# Predictions of a model fitted to DFT for materials that may not exist

We ran ML-DFT (r2SCAN) on tetragonal Y2Pd9Zn (P4/mmm) and found that its reflectivity for light of wavelength 450 nm is 56.2 %.
We ran ML-DFT (r2SCAN) on tetragonal PdZn3 (I4/mmm) and found that its reflectivity for light of wavelength 450 nm is 55.3 %.
When monoclinic AgSiSb2Te4 (P2/m) is calculated with ML-r2SCAN+rVV10, the reflectivity for light of wavelength 450 nm is 75.2 %.
We ran ML-DFT (r2SCAN) on tetragonal Y2Pd4Ga3Ge (P-4m2) and found that its reflectivity for light of wavelength 450 nm is 44.8 %.
When HfPd2Mg5 (I4/mmm) is calculated with ML-DFT (r2SCAN), the reflectivity for light of wavelength 450 nm is 58.0 %.
We ran ML-DFT (r2SCAN) on tetragonal Y3HfZn3Ru (I-42d) and found that its reflectivity for light of wavelength 450 nm is 50.7 %.
We ran ML-DFT (r2SCAN) on SrCo4Mg4 (P42/n) and found that its reflectivity for light of wavelength 450 nm is 53.5 %.
We ran ML-DFT (r2SCAN) on La7Y14Ga48Sb2N (P2/m) and found that its reflectivity for light of wavelength 450 nm is 57.0 %.
When orthorhombic Fe3Ta2Pd (Cmmm) is calculated with ML-DFT (r2SCAN), the reflectivity for light of wavelength 450 nm is 53.8 %.
We ran ML-DFT (r2SCAN) on orthorhombic Hf2ZnSn (Amm2) and found that its reflectivity for light of wavelength 450 nm is 42.2 %.
We ran ML-DFT (r2SCAN) on orthorhombic YbTiSb2 (Amm2) and found that its reflectivity for light of wavelength 450 nm is 43.9 %.
We ran ML-DFT (r2SCAN) on tetragonal Zn56CdAg3Pd4 (P4/nmm) and found that its reflectivity for light of wavelength 450 nm is 76.8 %.
We ran ML-DFT (r2SCAN) on hexagonal Mg2Cu17 (P63/mmc) and found that its reflectivity for light of wavelength 450 nm is 62.0 %.
When triclinic Ca2U3Ni15AgAs10 (P1) is calculated with ML-DFT (r2SCAN), the reflectivity for light of wavelength 450 nm is 43.7 %.
We ran ML-DFT (r2SCAN) on cubic MnCoRuGa (F-43m) and found that its reflectivity for light of wavelength 450 nm is 53.7 %.
We ran ML-DFT (r2SCAN) on Ca6Al8Cu7Ir (I-43m) and found that its reflectivity for light of wavelength 450 nm is 55.8 %.